{"compound": "Cs4PtSb4Zn", "space_group": "Cmcm, #63", "method": "ML-r2SCAN+rVV10", "shear modulus [GPa]": 8}